Estimated by a model fitted to DFT

surrogate HSE06 gives F on Si's site next to P on C's site in 4H-SiC (remark: shallow levels aren't counted) a ε(+1/0) measured down from the conduction band edge of 1.58 eV.

surrogate HSE06 predicts that substitutional Ta on the Hf site and Sc occupying one Zr site on neighbouring sites in Hf0.5Zr0.5O2 in hafnia's polar orthorhombic form, with Hf and Zr in alternate (001) planes (remark: shallow levels aren't counted) has a -4/-5 transition level relative to the CBM (downward) of 0.02 eV.

ML-estimated HSE06 predicts that the Sc_Al-Sr_Al pair in α-Al2O3 (remark: shallow levels aren't counted) has an energy of the 0/-1 transition below the conduction band bottom of 6.82 eV.

estimated HSE06 predicts that oxygen on the sulfur site paired with a tin atom occupying a molybdenum site in molybdenite (MoS2) (P63/mmc) (remark: shallow levels aren't counted) has a ε(-1/-2) measured down from the conduction band edge of 0.78 eV.